crystal & symmetry & method & highest plasma frequency [eV] \\
\hline
Hf3Zr4TiSn6As & R-3m & ML-DFT-r2SCAN & 2.84 \\